These calculated values have been blurred a little, so none is exact.

The table lists the approximate r2SCAN+rVV10 with HSE06 band edges valence band offset ΔEv (positive if lower in NdRhO3) for BP(110) [F-43m] on NdRhO3(100) [Pnma] (remark: 4f levels left out) as about 1.55 eV.
Next is LaOCl on PdS2 (remark: this method failed a lab check: barrier for holes), where approximate r2SCAN+rVV10 with HSE06 band edges puts the valence band offset ΔEv (positive if lower in LaOCl) at about 2.2 eV.
According to approximate DFT (r2SCAN), the work per unit area to separate the interface without relaxation for a-HfO2 with a PbRu metal gate (remark: a learned potential made the glass) equals 0.06 J m⁻².
The approximate hybrid DFT (HSE06) functional places the E_seg (from bulk Si) for interstitial Na at the Ge/Si(001) interface (1.69×10¹⁴ per cm²) at about -0.30 eV.
Our approximate DFT (r2SCAN) estimate of the three-dimensional diffusion barrier (upper limit) for interstitial Ge (Ge_i) diffusion in wurtzite GaN (q=+4) (remark: In r2SCAN a form with the displaced host atom further from the guest, or the host further rearranged, lies up to 0.5 eV below the lowest compact form) is about 2.03 eV.
For N migration by the vacancy mechanism in SiC (P63mc, 4H, on Si's site, paired with a vacancy of Si, charge +1) (remark: In r2SCAN a form with the empty site further from the guest, or the host further rearranged, lies up to 0.9 eV below the lowest compact form; In r2SCAN the search met a form with two or more host atoms on other elements' sites, 7.3 eV under the path's top; The program warned of excitonic_instability at the lowest form or on the highest hop, so an electronic state may not be the lowest; At the highest saddle the closed shell isn't the lowest electronic state), approximate hybrid DFT (HSE06) gives the energy barrier for migration within the (0 0 1) plane as 7.3 eV.
What does approximate hybrid DFT (HSE06) give for the (2-/0) transition level below the conduction band of the O vacancy in zircon-type HfO4Si? about 1.08 eV.
For the highest TS energy among impurity hops for diffusion of the As_Si-V_Si complex in 3C-CSi (q=+1) (remark: In r2SCAN the search met a form with two or more host atoms on other elements' sites, 2.7 eV under the path's top; The program warned of excitonic_instability at the lowest form or on the highest hop, so an electronic state may not be the lowest; At the highest saddle the closed shell isn't the lowest electronic state; If the spin changes on the way, to 2 unpaired electrons, the barrier in r2SCAN could be as low as 5.59 eV; If the spin changes on the way, to 2 unpaired electrons, the barrier in HSE06 could be as low as 6.25 eV), the approximate hybrid DFT (HSE06) value is 6.68 eV.
The table lists the approximate hybrid DFT (HSE06) binding energy for neutral defects (positive = bound) for a Hf–Hf defect pair (Hf_Ge–Hf_Ge) in hexagonal GeO2 as about -0.10 eV.
